Surrogate-model predictions for materials that may not exist

formula & symmetry & system & functional & result \\
\hline
(110)-oriented La$_{6}$ScAg$_{5}$ surface & Cmmm & - & ML-r2SCAN meta-GGA & surface energy 0.88 J/m2 \\
strontium zinc oxide & P3$_{1}$21 & zinc diffusion via vacancies, ion charge: 2, path: the easiest & ML-r2SCAN on a learned potential's paths & migration barrier 1.78 eV \\
AgBiVO5 & Pmm2 & - & ML-r2SCAN meta-GGA & predicted band gap 0.12 eV \\
Fe & Fm-3m & dilute Zn solute & ML-r2SCAN meta-GGA & heat of solution from its element 0.24 eV \\